Fm-3m ZrC(100) on P63/mmc Ta2GaC(0001)
functional: ML-r2SCAN+rVV10
work function of ZrC minus that of Ta₂GaC: -0.94 eV

RuGaBiO₆ (P-3)
functional: ML-r2SCAN+U
second-order elastic constant C33: 131 GPa

In₁₄CdTe₃₅As₁₆ (P2₁)
functional: ML-r2SCAN+rVV10
predicted dE_g/d ln V: 1.58 eV

Sr5(AsO4)3F (P-1)
functional: ML-r2SCAN + SOC
valence-band spin-splitting coefficient α: 0.0000 eV Å

W₂NiMgO₈ (P6₃22), at T = 300 K
functional: ML-r2SCAN+U
median group velocity v_g of the heat carriers: 2.78 km/s

HfGeMoO₆ (P4₂nm)
functional: ML-r2SCAN+rVV10
F_vib including zero-point energy at 1000 K: -192 meV per atom

Co₂Sc₅As (I4/mcm)
functional: ML-DFT-r2SCAN
FM stabilisation energy against the most favourable competing order: -1 meV per magnetic atom

In₈As (I4/mmm)
functional: ML-DFT-r2SCAN
solar absorptance of an opaque sample: 15.3 %